Machine-learning estimates, not calculations

{"formula": "P6/mmm HfB2(11-20) on R-3m Bi4Se3(0001)", "xc": "estimated r2SCAN+rVV10", "separation work [J m-2]": 1.4}
{"formula": "SnS2 (0001) [P-3m1] covered by 4H SiC (0001)A", "xc": "estimated r2SCAN+rVV10", "separation work [J m-2]": 1.5}
{"formula": "Fm-3m HoTe(100) on I4/mcm TlInTe2(110)", "xc": "estimated r2SCAN+rVV10", "remark": "this method failed a lab check: work of separation", "separation work [J m-2]": 0.7}
{"formula": "SrMg (100) [Pm-3m] covered by FeNi3 (110) [Pm-3m]", "xc": "estimated r2SCAN+rVV10", "separation work [J m-2]": 2.7}
{"formula": "MoTe2 (001) [P21/m] covered by Ni3S2 (21-31) [R32]", "xc": "estimated r2SCAN+rVV10", "separation work [J m-2]": 0.3}
{"formula": "TiSi2 (001) [Fddd] covered by ZrRu (111) [Pm-3m]", "xc": "estimated r2SCAN+rVV10", "separation work [J m-2]": 4.6}
{"formula": "Mo (110) coating on layered boron nitride-structured BN (0001)", "xc": "estimated r2SCAN+rVV10", "remark": "this method failed its lab check", "ideal work of separation (W_sep) [J m-2]": 1}
{"formula": "Y3Ge5 (011) [Fdd2] covered by Ta4AlC3 (0001) [P63/mmc]", "xc": "estimated r2SCAN+rVV10", "separation work [J m-2]": 3.6}
{"formula": "Nb3Te (100) [Pm-3n] covered by HfRu (100) [Pm-3m]", "xc": "estimated r2SCAN+rVV10", "separation work [J m-2]": 4.6}
{"formula": "GdScO3 (100) [Pnma] covered by Co2MnSi (110) [Fm-3m]", "xc": "estimated r2SCAN+rVV10", "remark": "this method failed a lab check: work of separation", "separation work [J m-2]": 1.6}
{"formula": "PtGe2 (110) [Pnnm] covered by Ag2F (10-10) [P-3m1]", "xc": "estimated r2SCAN+rVV10", "separation work [J m-2]": 1.6}
{"formula": "ZnTe (110) [F-43m] covered by SrTl (100) [Pm-3m]", "xc": "estimated r2SCAN+rVV10", "remark": "this method failed a lab check: work of separation", "separation work [J m-2]": 1.1}